GaAs0.375Sb0.625/In0.0625Al0.5625Ga0.375As0.375Sb0.625 on AlP0.375Sb0.625(110)
functional: ML-HSE06 + spin-orbit coupling
remark: this method failed a lab check
valence band lineup (GaAs0.375Sb0.625 measured from In0.0625Al0.5625Ga0.375As0.375Sb0.625): 0.21 eV

NaO(0001)/CuBSe2(101) stack
functional: ML-r²SCAN+rVV10
remark: this method failed a lab check
work of separation: 1.11 J/m2

CoB5C4N7O2 in #2
functional: ML-r²SCAN+rVV10
predicted energy band gap: 1.04 eV

Au2O3(010) deposited on KI(100)
functional: ML-r²SCAN+rVV10 with HSE06 band edges
valence band lineup (Au2O3 measured from KI): 0.40 eV

Ag3Ga3Te4Se2(70-1) in #5
functional: ML-r2SCAN
surface formation energy: 0.32 J/m2

Cd3Ga3Co4B6 in Pbam
functional: ML-r2SCAN
enthalpy of formation: -0.10 eV atom⁻¹

ZnTiO3(0001)/Mo(110) interface
functional: ML-r²SCAN+rVV10 with HSE06 band edges
electron barrier height: 1.08 eV

Y4Zr2SiGeRh4 in #44
functional: ML-r2SCAN
intrinsic resistivity at 300 K: 102 μΩ-cm